Q: What does ML-DFT (r2SCAN) give for Ti6Sn2P (space group P-62m)?
A: The plasma frequency is 2.0 eV.

Q: What does ML-DFT (r2SCAN) give for Ca8In2Sn3Ir2Pd12 (space group P23, #195)?
A: The plasma frequency is 2.3 eV.

Task: estimate the ML-DFT (r2SCAN) result for CsRuIr2As3 (space group F222, #22).
Answer: plasma frequency 2.3 eV

Q: What does ML-DFT (r2SCAN) give for RaSr2Ni6P6 (space group I4/mmm, #139)?
A: The plasma frequency is 4.2 eV.

Task: estimate the ML-DFT (r2SCAN) result for Ba3Mg2Zn (space group P4/mmm, #123).
Answer: plasma frequency 3.5 eV

Task: estimate the ML-DFT (r2SCAN) result for TaCo4Al3 (space group P4/mmm, #123).
Answer: plasma frequency 3.6 eV

Q: What does ML-DFT (r2SCAN) give for Hf3Ti5GaN10 (space group R-3c, #167)?
A: The plasma frequency is 3.6 eV.

Task: estimate the ML-DFT (r2SCAN) result for Ba3PtAs (space group P21/c, #14).
Answer: plasma energy in r2SCAN 1.1 eV

Q: What does ML-DFT (r2SCAN) give for TiNbVFe3Ni8Mo (space group P31m, #157)?
A: The plasma frequency is 2.6 eV.

Task: estimate the ML-r2SCAN+rVV10 result for ScPTe (space group Pmmn, #59).
Answer: plasma frequency 4.6 eV

Task: estimate the ML-DFT (r2SCAN) result for Mg2CuAuP2 (space group Pm).
Answer: plasma frequency 0.7 eV

Task: estimate the ML-DFT (r2SCAN) result for LaNi2Si (space group R-3m, #166).
Answer: plasma frequency 5.0 eV

Q: What does ML-DFT (r2SCAN) give for MnCu3Ni5P4 (space group P4mm, #99)?
A: The plasma frequency is 3.2 eV.

Q: What does ML-DFT (r2SCAN) give for Y2PtZn3 (space group Pmm2, #25)?
A: The plasma frequency is 4.7 eV.

Q: What does ML-DFT (r2SCAN) give for Sr4Er2PtRhO12 (space group P21/c, #14)?
A: The plasma frequency is 0.9 eV.

Task: estimate the ML-DFT (r2SCAN) result for Hf10Si6Ni8Ru8Se3 (space group P4/nmm, #129).
Answer: plasma frequency 2.3 eV

Task: estimate the ML-DFT (r2SCAN) result for ordered Hf0.5Zr0.5Mn2 (space group R3m, #160).
Answer: plasma frequency 2.8 eV

Q: What does ML-DFT (r2SCAN) give for La2YFe2Si6IrOs3 (space group I-4m2, #119)?
A: The plasma frequency is 2.3 eV.

Q: What does ML-DFT (r2SCAN) give for MnNi3Al4 (space group Pmmm, #47)?
A: The plasma frequency is 4.5 eV.

Q: What does ML-DFT (r2SCAN) give for HfTiCSe (space group P63mc, #186)?
A: The plasma frequency is 2.8 eV.

Task: estimate the ML-DFT (r2SCAN) result for NiGeIr4Rh3 (space group R-3m, #166).
Answer: plasma frequency 5.4 eV

Task: estimate the ML-DFT (r2SCAN) result for Y2Zn5Ga (space group Cmcm, #63).
Answer: plasma frequency 3.5 eV

Q: What does ML-DFT (r2SCAN) give for NaSi17 type-II silicon clathrate?
A: The plasma frequency is 2.2 eV.

Q: What does ML-DFT (r2SCAN) give for HoNiS2 (space group Pmm2)?
A: The plasma frequency is 1.9 eV.

Q: What does ML-r2SCAN, from the Fermi surface give for Sc2Bi17Te6S (space group C2/m, #12)?
A: The mean plasma frequency is 2.1 eV.

Q: What does ML-DFT (r2SCAN) give for V3Al2N (space group P4132, #213)?
A: The plasma frequency is 1.6 eV.

Q: What does ML-DFT (r2SCAN) give for CaMg2Cu (space group Cmcm, #63)?
A: The plasma frequency is 5.1 eV.

Q: What does ML-DFT (r2SCAN) give for ordered SnAs0.75P0.25 (space group P4/mmm, #123)?
A: The plasma frequency is 8.4 eV.

Q: What does ML-DFT (r2SCAN) give for SrAu4La6 (space group I-42m, #121)?
A: The plasma frequency is 1.8 eV.

Q: What does ML-DFT (r2SCAN) give for Ca4Zn3Ag (space group Pmm2, #25)?
A: The plasma frequency is 4.5 eV.

Q: What does ML-DFT (r2SCAN) give for ordered Ba0.5Ca0.5Zn (space group Amm2, #38)?
A: The plasma frequency is 3.3 eV.

Q: What does ML-DFT (r2SCAN) give for TaCu14Zn (space group P4/mmm, #123)?
A: The plasma frequency is 4.5 eV.